Approximate values: calculated results with some random noise added.

The short answer is that the approximate r2SCAN lowest total energy found for defects 3.15 Å apart minus that of the nearest pair in the +2 charge state for the complex formed by phosphorus substituting for carbon and vanadium substituting for silicon in 4H-SiC (P63mc) is about 0.78 eV.
With approximate r2SCAN, the lowest total energy found for defects 4.7 Å apart minus that of the nearest pair in the -1 charge state for the complex formed by indium substituting for gallium and silicon substituting for arsenic in GaAs is about -0.20 eV.
The approximate r2SCAN lowest total energy found for defects 4.78 Å apart minus that of the nearest pair in the 0 charge state for the complex formed by hafnium substituting for indium and nitrogen substituting for oxygen in bixbyite In2O3 (Ia-3) is 0.01 eV.
For C on As's site next to Te on As's site in zinc-blende GaAs (F-43m), the lowest total energy found for defects 5.67 Å apart minus that of the nearest pair in the 0 charge state expected from approximate r2SCAN is about 0.16 eV.
At the approximate r2SCAN level, the lowest total energy found for defects 4.71 Å apart minus that of the nearest pair in the -2 charge state for the complex formed by a substitutional boron dopant and a substitutional gallium dopant in Ge is about -0.03 eV.
With the approximate r2SCAN functional, the lowest total energy found for defects 5.39 Å apart minus that of the nearest pair in the -4 charge state for a zinc divacancy in zinc blende ZnS (F-43m) (remark: v_Zn–v_Zn(-4) is lower with its parts further apart; v_Zn–v_Zn(-4) may not be converged; v_Zn–v_Zn can rearrange into a lower defect) works out to -1.02 eV.
For a system consisting of the complex formed by oxygen substituting for sulfur and titanium substituting for molybdenum in 2H-MoS2, the approximate r2SCAN lowest total energy found for defects 4.61 Å apart minus that of the nearest pair in the -2 charge state is about 0.4 eV.
This section concerns the complex formed by silicon substituting for arsenic and silicon substituting for boron in c-BAs, whose lowest total energy found for defects 3.97 Å apart minus that of the nearest pair in the 0 charge state in approximate r2SCAN is about 0.26 eV.
What does approximate r2SCAN give for the lowest total energy found for defects 5.13 Å apart minus that of the nearest pair in the +2 charge state of Si on In's site next to Zr on In's site in bixbyite In2O3 (Ia-3)? about 0.35 eV.
For Al on Ti's site next to N on O's site in anatase TiO2 (I41/amd), the approximate r2SCAN lowest total energy found for defects 4.27 Å apart minus that of the nearest pair in the -2 charge state is -0.5 eV.
Within approximate r2SCAN, the lowest total energy found for defects 4.54 Å apart minus that of the nearest pair in the -4 charge state for the complex formed by barium substituting for hafnium and magnesium substituting for hafnium in monoclinic HfO2 comes to 0.1 eV.
When Al on Hf's site next to a vacancy of O in monoclinic HfO2 (P21/c) is treated with approximate r2SCAN, the lowest total energy found for defects 3.73 Å apart minus that of the nearest pair in the +1 charge state is about 0.8 eV.
The approximate r2SCAN number for the lowest total energy found for defects 5.08 Å apart minus that of the nearest pair in the -1 charge state of Nb on Mo's site next to a vacancy of S in 2H-MoS2 (P63/mmc) is 0.11 eV.
In this work, the lowest total energy found for defects 3.23 Å apart minus that of the nearest pair in the -1 charge state for C on N's site next to In on Ga's site in wurtzite GaN (P63mc) at the approximate r2SCAN level is about -0.4 eV.
The short answer is that the approximate r2SCAN lowest total energy found for defects 3.73 Å apart minus that of the nearest pair in the +3 charge state for the complex formed by niobium substituting for hafnium and an oxygen vacancy in monoclinic HfO2 is about 0.02 eV.
In this work, the lowest total energy found for defects 4.98 Å apart minus that of the nearest pair in the +2 charge state for the complex formed by molybdenum substituting for indium and nitrogen substituting for oxygen in bixbyite In2O3 at the approximate r2SCAN level is 1.43 eV.
